# ML estimates for real and hypothetical materials

compound; symmetry; method; remark; result
Si₃Rh₄Ga; No. 166; ML-r²SCAN; -; predicted band gap E_g 0.0 eV
non-crystalline SrOxNy (O:N = 56:44); -; ML-r2SCAN+rVV10; a learned potential made the glass; volumetric mass density 4.1 g/cc
BaAg₃Au; No. 107; ML-r²SCAN; -; predicted band gap E_g 0.0 eV
C₁₄H₁₁IO₂S; No. 4; ML-r2SCAN+rVV10; -; electron band mass 6 m_e